# ML estimates for materials that may not exist (not simulated directly)

## TiO$_2$-ZrO$_2$-Ta$_2$O$_5$ glass (40.5 mol% ZrO$_2$ and 19 mol% Ta$_2$O$_5$, balance TiO$_2$)
ML-r2SCAN results
remark: a learned potential made the glass
static dielectric constant: 23.4

## WO$_3$-La$_2$O$_3$-Nb$_2$O$_5$-Bi$_2$O$_3$ glass (18.1 mol% Nb$_2$O$_5$, 17.4 mol% La$_2$O$_3$ and 3.5 mol% Bi$_2$O$_3$, balance WO$_3$)
ML-r2SCAN results
remark: a learned potential made the glass
static dielectric constant: 14.5

## amorphous In37Fe22Sn22Mg19 oxide
ML-r2SCAN results
remark: a learned potential made the glass
static dielectric constant: 14.8

## Te$_{44}$Se$_{26}$Lu$_{17}$Sb$_{13}$ glass
ML-r2SCAN results
remark: a learned potential made the glass
static dielectric constant: 26.7

## Si$_{0.55}$H$_{0.28}$N$_{0.17}$ glass (density 2.160 g/cm³)
ML-r2SCAN results
remark: a learned potential made the glass
static dielectric constant: 10.7

## MgO-Al$_2$O$_3$-B$_2$O$_3$-GeO$_2$ glass (24.8 mol% GeO$_2$, 16.3 mol% Al$_2$O$_3$ and 14.4 mol% B$_2$O$_3$, balance MgO)
ML-r2SCAN results
remark: a learned potential made the glass
static dielectric constant: 7.9

## amorphous B59N29C7H5 at 3.013 g/cm³
ML-r2SCAN results
remark: a learned potential made the glass
static dielectric constant: 11.2

## amorphous Ta51Sc28Hf21 oxide
ML-r2SCAN results
remark: a learned potential made the glass
static dielectric constant: 19.3